Properties predicted by machine learning for real and hypothetical materials (not simulated directly)

At the ML-DFT (r2SCAN) level, the (2-1-12) surface of Ge2SeO6 (space group P-31m) shows a surface energy per unit area of 0.7 J/m2.